Estimates, from a fitted model

For each compound: ML-estimated highest zone-centre phonon frequency [cm⁻¹]; ML-estimated average volume per atom [Å³ per atom]; ML-estimated polycrystalline Young's modulus [gigapascals]; ML-estimated melting point [kelvins]
YCuO$_3$: 678 12.4 160 1700
Sm$_2$Hg$_2$O$_5$: 647 15.8 94 1500
NaClF$_6$: 729 13.9 22.8 360
SiH$_3$: 2594 13.8 11.2 150
RbCoGeN$_2$: 781 17.4 82 1300
Fe$_3$H$_{16}$C$_4$S$_4$O$_4$: 3123 10.9 25.1 560
Ti3P: 421 15.3 199 2000
NaCdP: 247 22 63 1100
La10B6Ru3C12: 1309 16.1 148 2100
YTaPb2O6: 810 14.5 137 1800
Zr$_2$CdWN$_2$O$_5$: 918 12.9 177 1700
Na$_2$SmF$_4$: 387 14.5 63 1100
Cs$_4$Hf$_3$Te$_{14}$: 203 38 29.7 1200
rubidium tetratitanate: 906 13.7 147 1600
Rb$_2$NiC$_2$: 1856 25 36.6 1100
EuCl$_6$O$_{10}$: 1003 17.6 24.5 410
Cd(HS)2: 2685 18.1 24.2 690
Gd$_2$Co$_2$N: 466 16.7 126 1600
NiH$_4$Pb$_2$(FSe$_2$)$_2$: 1991 17.8 32.3 700
CdH$_2$: 1407 12.4 37.7 450
La$_4$Al$_3$BiO$_{12}$: 746 12.1 215 2000
SrBa$_3$O$_6$ (Cmmm): 726 17.8 82 1600
CsDyO$_2$: 470 18.6 120 2000
BrO$_2$: 901 16.9 27.9 350